YBi₂Ru₅B₂ (Cmmm, no. 65); ML-r²SCAN; lowest bare plasma energy over all polarisations 2.4 eV
Pd6ZnAl3 (P21/m); ML-r²SCAN; ρλ along the worst axis 17 ×10⁻¹⁶ Ω m²
Ni2BiS (Pmma); ML-r²SCAN; magnetic moment 0.00 μB/atom
KAu₂S₃ (Fmmm, no. 69); ML-r²SCAN with spin–orbit coupling; valence-band spin splitting Δv 0.0 meV
Au₈Ga (I4/mmm, no. 139); ML-r²SCAN; spectral reflectance R(λ) at 650 nm 84 %
Cs₂Se₂ (Immm, no. 71); ML-r²SCAN+rVV10; E_CB2 − E_CB1 1.3 eV
AgC₄O₂N₂H₃S (C2/m, no. 12), temp. 300 K; ML-r²SCAN; median group velocity vg of the heat carriers 2.1 km/s
K₂Se₃ (dipotassium triselenide) (Cmc2₁, no. 36); ML-optB86b-vdW; predicted lowest direct bandgap 0.7 eV
CoPdSn₄ (P4/mmm, no. 123); ML-r²SCAN; vibrational free energy at 600 K -197 meV/atom
CdBi4Se6S (P-1); ML-r²SCAN+rVV10; transverse speed of sound 1.6 km/s
Zn2CoTeO6 (P4/nmm); ML-r²SCAN; maximum magnetic moment on an individual atom 2.5 μB
CsInCo₄ (P4₃2₁2, no. 96); ML-r²SCAN; volume per atom 22 Å³/atom
Ag₂ZnSiO₂S₂ (Fmm2, no. 42); ML-r²SCAN; conduction-band effective mass along c 0.3 mₑ
C4H13Cl2N5O2 (C2/c); ML-r²SCAN+U; vibrational zero-point energy 209 meV/atom
ScHfTiCu (F4̄3m, no. 216); ML-r²SCAN; lightness in the CIE L*a*b* color space 77
Sr₂PtAu (Pmmm, no. 47); ML-r²SCAN+rVV10; dip reflectance 38 %
Al₂V₆Ge₁₇Ru₄₇ (P3m1, no. 156); ML-r²SCAN; maximum magnetic moment on an individual atom 0.6 μB
CaCr₂Si₂ (I4/mmm, no. 139); ML-r²SCAN; elastic tensor component C11 140 GPa
tetragonal Zr₂Si(101)/monoclinic Ga₂Se₃(010); ML-r²SCAN+rVV10; potential step due to the interface dipole -1.3 eV
Sc₃Au₄ (I4̄3d, no. 220); ML-r²SCAN; Fermi-level density of states 0.59 per eV per atom
Al4Zn7In4HgO20 (P63/mmc); ML-r²SCAN; ⟨ħω_LO⟩ 60 meV
Si₂Sn₂H₁₂SeS (P4₃2₁2, no. 96); ML-r²SCAN+rVV10; largest phonon DOS gap 1026 1/cm
amorphous In49Ag40Ga11 oxide; ML-r²SCAN with HSE06's shift (remark: a learned potential made the glass; this method failed a lab check); n(633 nm) 2.24
Zn₁₉Cu₂PbAu (P4/mmm, no. 123); ML-r²SCAN; spectral reflectance R(λ) at 550 nm 82 %